Estimates for ideal, clean interfaces

{"formula": "tetragonal ZrO2(100) covered by cubic LuRh2(110)", "xc": "surrogate r2SCAN+rVV10", "remark": "this method failed a lab check: work of separation", "work of separation [J/m²]": 2.02}
{"formula": "orthorhombic Ni3B(010) covered by fcc Cu(100)", "xc": "surrogate r2SCAN+rVV10", "work of separation [J/m²]": 4.17}
{"formula": "cubic KMgF3(110) covered by cubic GaAs(100)", "xc": "surrogate r2SCAN+rVV10", "work of separation [J/m²]": 0.46}
{"formula": "I-42d MgGeAs2(110) on F-43m CdTe(110)", "xc": "surrogate r2SCAN+rVV10", "work of separation [J/m²]": 0.57}
{"formula": "rhombohedral RbTmS2(0001) covered by tetragonal ZrAl3(001)", "xc": "surrogate r2SCAN+rVV10", "remark": "this method failed a lab check: work of separation", "work of separation [J/m²]": 0.28}
{"formula": "antifluorite Rh2P(100) covered by orthorhombic BiTi8O7(010)", "xc": "surrogate r2SCAN+rVV10", "work of separation [J/m²]": 3.43}
{"formula": "cubic PdCu3(111) covered by hexagonal Mg(10-10)", "xc": "surrogate r2SCAN+rVV10", "work of separation [J/m²]": 2.55}
{"formula": "cubic Co2MnGa(100) covered by AlB2-type YbSi2(11-21)", "xc": "surrogate r2SCAN+rVV10", "work of separation [J/m²]": 3.81}
{"formula": "orthorhombic PtGeSe(100) covered by cubic RuAl(110)", "xc": "surrogate r2SCAN+rVV10", "remark": "this method failed a lab check: work of separation", "work of separation [J/m²]": 2.43}
{"formula": "cubic Mo3Ge(100) covered by β-Mo2N(101)", "xc": "surrogate r2SCAN+rVV10", "work of separation [J/m²]": 5.26}
{"formula": "Fm-3m LaN(100) on Fm-3m ZrO2(110)", "xc": "surrogate r2SCAN+rVV10", "work of separation [J/m²]": 1.27}
{"formula": "hexagonal TiB2(0001) covered by monoclinic Ni3Sn4(100)", "xc": "surrogate r2SCAN+rVV10", "work of separation [J/m²]": 4.03}
{"formula": "hexagonal perovskite Ba5Ta4O15(0001) covered by MAX-phase Ti2AlN(0001)", "xc": "surrogate r2SCAN+rVV10", "remark": "this method failed a lab check: work of separation", "work of separation [J/m²]": 0.59}
{"formula": "P4/mmm MnPt(110) on P63mc ZnS(10-10)", "xc": "surrogate r2SCAN+rVV10", "remark": "this method failed a lab check: work of separation", "work of separation [J/m²]": 1.48}
{"formula": "Ru(0001)/Ta2B(101) interface", "xc": "surrogate r2SCAN+rVV10", "remark": "this method has passed no lab check, and failed one on pairs that react", "work of separation [J/m²]": 5.32}
{"formula": "hexagonal SrAgP(10-10) covered by perovskite Ti3AlC(110)", "xc": "surrogate r2SCAN+rVV10", "remark": "this method failed a lab check: work of separation", "work of separation [J/m²]": 2.17}